# Predictions of a model fitted to DFT for possibly hypothetical materials (not calculations)

At the ML-r²SCAN level, AlGe3La2Ni4 (P-4m2, No. 115) shows a Drude plasma energy (maximum over directions) of 4.39 eV.
According to ML-r²SCAN, Cu2Pt5In (I4mm) has a Drude plasma energy (maximum over directions) of 3.94 eV.
According to ML-r²SCAN, GaRh4Zn2Zr (P4/mmm, No. 123) has a Drude plasma energy (maximum over directions) of 3.96 eV.
According to ML-r²SCAN, AgAu3LaSe4 (P-4m2, No. 115) has a Drude plasma energy (maximum over directions) of 2.82 eV.
At the ML-r²SCAN level, Bi3La2Ni8SnY2 (P3m1, No. 156) shows a Drude plasma energy (maximum over directions) of 3.14 eV.
According to ML-r²SCAN, ZrAl7Ag6 (R-3) has a Drude plasma energy (maximum over directions) of 4.22 eV.
At the ML-r²SCAN level, In7PtY2 (P-4m2, No. 115) shows a Drude plasma energy (maximum over directions) of 4.08 eV.
According to ML-r²SCAN, In2ScAg (Imm2) has a Drude plasma energy (maximum over directions) of 4.77 eV.
According to ML-r²SCAN, Rh6SbZn (P4/mmm, No. 123) has a Drude plasma energy (maximum over directions) of 4.68 eV.
At the ML-r²SCAN level, GeLaMn (P4/nmm, No. 129) shows a Drude plasma energy (maximum over directions) of 0.89 eV.
At the ML-r²SCAN level, Al2Cd5Sr2 (P4/mmm, No. 123) shows a Drude plasma energy (maximum over directions) of 5.28 eV.
At the ML-r²SCAN level, AlFeLa2 (P4/mmm, No. 123) shows a Drude plasma energy (maximum over directions) of 3.70 eV.